In place of calculations or measurements, all entries below give a machine-learned model's estimate of what the named method would yield. Some random noise has been added.

The ML-HSE06 result for the binding energy (neutral pair relative to its separate neutral parts, positive if bound) of the O_i defect directly beside the Se_O substitutional defect in Y2O3 (Ia-3) is 0.9 eV.
Our ML-HSE06 estimate of the binding energy (neutral pair relative to its separate neutral parts, positive if bound) for the 1NN complex of the Nb-on-In substitution with one Bi atom in place of a host O atom in In2O3 (Ia-3) is 0.3 eV.
For the defect binding energy (pair and separate parts all uncharged, positive means bound) of an empty O lattice site and one Hf atom in an interstitial position in adjacent positions in the SnO2 lattice, ML-HSE06 yields about 0.16 eV.
The ML-HSE06 functional places the pairing energy (isolated neutral defects minus neutral pair, positive if bound) for Bi on the O sublattice and a single Mn interstitial in adjacent positions in the cuprite Cu2O lattice at about 2.23 eV.
The short answer is that the ML-HSE06 attachment energy (one extra neutral interstitial joining a neutral cluster, positive if bound) for an extra Li atom between lattice sites added to a monovacancy with three Ga substituted in its first shell in germanium is 1.2 eV.
